The numbers that follow are not calculations or measurements: all are machine-learned estimates of what the specified method would give. Some random noise has been added.

For a single Mo interstitial at the SiGe(001) face beneath a layer of YSi (remark: an idealized interface), the ML-predicted r2SCAN meta-GGA segregation energy (best interface site versus semiconductor bulk, negative values favour pile-up) is -2.6 eV.
For reference, the ML-predicted r2SCAN meta-GGA interfacial segregation energy (energy at the preferred interface site, taking the semiconductor interior as zero) for the W_i defect at the interface of VSi2 on Ge(111) (remark: an idealized interface) is about -3.5 eV.
If ML-predicted r2SCAN meta-GGA is used for one Pd atom in an interstitial position at the interface of Si(111) with an overlayer of Yb3Ge5 (remark: an idealized interface), the resulting interface segregation energy is about -0.8 eV.
Applied to a substitutional Se atom sitting between the a-CaO film and the Si(001) surface (remark: an idealized interface; a learned potential made the glass), ML-predicted r2SCAN meta-GGA gives the segregation energy per atom (most stable interface position minus a position inside the semiconductor) as -0.8 eV.
The predicted interface segregation energy (referenced to the dopant inside the semiconductor, negative if the best interface site attracts it) for the Zr_i defect at the boundary between SiGe(110) and a film of NiGe (MnP type) (remark: an idealized interface), using ML-predicted r2SCAN meta-GGA, is -2.1 eV.
For the interfacial segregation energy (energy at the preferred interface site, taking the semiconductor interior as zero) for As on the Si sublattice at the buried interface of ScNi-covered Si(001) (remark: an idealized interface), the ML-predicted r2SCAN meta-GGA value is about -1.0 eV.
Using ML-predicted r2SCAN meta-GGA, we find that the best-site segregation energy (interface minus semiconductor interior) for B on a host lattice site at the SiGe(001) face beneath a layer of ZrIr3 (remark: an idealized interface) is about -1.3 eV.
ML-predicted r2SCAN meta-GGA | a substitutional Bi atom at an interface site in the TaRh3 (relaxed from COD 1537859)/Si(110) stack (remark: an idealized interface) | bulk-to-interface transfer energy (dopant energy at the best interface site minus that in the semiconductor) | about -1.1 eV
This section concerns interstitial Zn at the interface of Y2In on SiGe(001) (remark: an idealized interface), whose dopant segregation energy in ML-predicted r2SCAN meta-GGA is about -2.54 eV.
Applied to a single Hf interstitial at the junction of Lu3Si5 and Ge(001) (remark: an idealized interface), ML-predicted r2SCAN meta-GGA gives the interfacial dopant segregation energy as -3.25 eV.
We consider Se on a host lattice site at the CoSi2/Ge(001) interface (remark: an idealized interface), for which the ML-predicted r2SCAN meta-GGA energy of segregation (dopant at the optimal interface site minus dopant in the semiconductor) is -2.57 eV.
The ML-predicted r2SCAN meta-GGA number for the segregation energy (energy change on moving the dopant from inside the semiconductor to its most stable interface site) of one Na atom in an interstitial position at the plane of contact between NbC and Si(001) (remark: an idealized interface) is about -0.80 eV.
When interstitial Cl at the interface of Mo2C on SiGe(001) (remark: an idealized interface) is treated with ML-predicted r2SCAN meta-GGA, the segregation energy is -2.74 eV.
Evaluating the bulk-to-interface transfer energy (dopant energy at the best interface site minus that in the semiconductor) for the Ca/Ge(001) heterointerface hosting a single Al atom replacing Ge (remark: an idealized interface) with ML-predicted r2SCAN meta-GGA gives about -0.84 eV.
